Machine-learning estimates, not calculations

estimated HSE06 gives W_i with charge +4 in GeO2 (rutile) a hopping barrier for long-range diffusion of 1.79 eV.
ML-estimated HSE06 predicts that Ag on Hf's site next to La on Hf's site in Hf0.5Zr0.5O2 in hafnia's polar orthorhombic form, with Hf and Zr in alternate (001) planes (remark: shallow levels aren't counted) has a transition level above valence band (+1/0) of 0.6 eV.
estimated HSE06 predicts that Sc on Al's site next to Sn on Al's site in wurtzite AlN has a fixed-charge binding energy (q = -1) of 0.31 eV.
ML-HSE06 predicts that Li at a site normally held by Al directly beside Ge at a site normally held by Al in α-Al2O3 [R-3c] has a binding energy (positive if they attract) (Fermi level at mid-gap) of 1.18 eV.
ML-estimated HSE06 predicts that Be on In's site next to Mg on Ga's site in InGaZnO4 [P2/m] (an ordered alloy) (remark: shallow levels aren't counted) has a -1/-2 thermodynamic level (from VBM) of 1.23 eV.
estimated r2SCAN predicts that H migration by the interstitial mechanism in GaN [P63mc] (wurtzite, charge -1) has a diffusion barrier of 1.68 eV.
estimated HSE06 predicts that the Sb-on-Si substitution adjacent to an extra F atom between lattice sites in 4H-SiC has a binding energy of the complex formed via Sb_Si(+1) + F_i(-1) → Sb_Si–F_i(0) of 0.6 eV.
ML-estimated HSE06 gives the Nb_In-P_O pair in bixbyite In2O3 [Ia-3] a fixed-charge binding energy (q = +1) of 1.25 eV.
surrogate HSE06 gives the In_Ti-V_Ti pair in tetragonal SrTiO3 [I4/mcm] a binding energy of the neutral pair of 0.31 eV.
surrogate HSE06 gives the Cu_Ga-Zn_Ga complex in zinc-blende GaP [F-43m] a reaction energy gain for Cu_Ga(-2) + Zn_Ga(-1) → Cu_Ga–Zn_Ga(-3) of -0.68 eV.
ML-predicted HSE06 predicts that interstitial O adjacent to Y at a site normally held by Zr in monoclinic ZrO2 has a neutral binding energy of 1.01 eV.
ML-HSE06 predicts that K substituting for La in the first coordination shell of Cu occupying one La site in rhombohedral LaAlO3 has a binding energy of the pair in charge state +2 of 0.93 eV.
estimated HSE06 predicts that the Li_W-N_Se pair in 2H-WSe2 [P63/mmc] has a complex binding energy with E_F at the valence band's top of 0.61 eV.
surrogate HSE06 predicts that Sb occupying one Ti site directly beside a single Co interstitial in rutile TiO2 has a E_B (neutral) of 0.11 eV.
ML-predicted HSE06 gives a nearest-neighbor pair of a Li atom at an interstitial site and a V_O vacancy in α-quartz SiO2 [P3221] (remark: shallow levels aren't counted) a distance of the +3/+1 level below the conduction band of 6.09 eV.
ML-HSE06 gives P on Si's site next to Zr on Si's site in β-Si3N4 [P63/m] (remark: shallow levels aren't counted) a -1/-2 level, VBM-referenced of 4.73 eV.
ML-estimated HSE06 gives an interstitial Cl atom adjacent to one Ag atom in place of a host Si atom in silicon (remark: shallow levels aren't counted) a transition level below conduction band (+1/0) of 0.76 eV.
ML-estimated HSE06 gives an extra Na atom between lattice sites and Ta occupying one W site on neighbouring sites in 2H-WS2 a binding energy (positive if they attract) (Ta_W(-1) + Na_i(+1) → Ta_W–Na_i(0)) of 0.46 eV.
ML-HSE06 predicts that the F_O-P_Y complex in bixbyite Y2O3 (remark: shallow levels aren't counted) has a +1/-1 level below the conduction band minimum of 1.26 eV.
surrogate HSE06 gives a nearest-neighbor pair of a Si_La substitution and Si substituting for La in hexagonal La2O3 [P-3m1] a pair binding energy for a Fermi level at the conduction band's bottom of 0.65 eV.
ML-estimated HSE06 gives F on As's site next to interstitial Ni in zinc-blende GaAs [F-43m] (remark: shallow levels aren't counted) a transition level for +2/0 relative to the VBM of 0.61 eV.
estimated HSE06 predicts that a nearest-neighbor pair of substitutional Si on the Ca sublattice and P in place of one Ca atom in CaF2 [Fm-3m] (remark: shallow levels aren't counted) has a ε(+1/-1) above the valence band maximum of 6.29 eV.
ML-HSE predicts that vanadium at an interstitial site next to Cl at an interstitial site in beta-gallium oxide [C2/m] has a pairing energy (isolated defects minus complex) for Clᵢ⁺ + vanadiumᵢ²⁺ → (Clᵢ–vanadiumᵢ)³⁺ of -0.25 eV.
ML-estimated HSE06 predicts that a nearest-neighbor pair of P replacing a Ge atom and a Ba_Si substitution in zinc-blende SiGe [F-43m] (an ordered alloy) has a binding energy of the neutral pair of 1.82 eV.
ML-HSE06 predicts that the nearest-neighbour configuration of substitutional Fe on the Sn site and the N_O substitutional defect in rutile SnO2 [P42/mnm] has a binding energy (Fermi level at the valence band's top) of -0.2 eV.
estimated HSE06 gives an extra, interstitial lithium atom beside substitutional silver on the hafnium sublattice in HfO2 [Pca21] a binding energy (positive if they attract) (Ag_Hf(-3) + Li_i(-1) → Ag_Hf–Li_i(-4)) of 0.51 eV.
ML-HSE06 predicts that a Cr interstitial next to an extra, interstitial H atom in ceria (CeO2) [Fm-3m] has a binding energy (positive if they attract) (Cr_i(+2) + H_i(+1) → Cr_i–H_i(+3)) of 0.16 eV.
ML-predicted HSE06 predicts that the nearest-neighbour pair of S on the N sublattice and a single Ni atom replacing B in bulk hexagonal BN has a binding energy (attraction positive) for Ni_B(0) + S_N(+1) → Ni_B–S_N(+1) of 1.15 eV.
ML-HSE06 predicts that substitutional N on the Te sublattice paired with W at a Zn site in cubic ZnTe has an energy gain upon N_Te(-1) + W_Zn(0) → N_Te–W_Zn(-1) of 0.38 eV.
ML-HSE06 gives the nearest-neighbour configuration of one C atom in place of a host Te atom and the Cl_Te substitutional defect in zinc-blende CdTe [F-43m] a binding energy (Fermi level at the valence band's top) of 0.26 eV.
surrogate HSE06 gives the 1NN complex of a single Si atom replacing C with B on the C sublattice in diamond a binding energy for B_C(-1) + Si_C(0) + 2 h⁺ → B_C–Si_C(+1) of 0.58 eV.
ML-estimated HSE06 predicts that the 1NN complex of a single Fe interstitial with a vacancy on the Be sublattice in wurtzite BeO (remark: shallow levels aren't counted) has a CBM-referenced depth of ε(-1/-2) of 1.98 eV.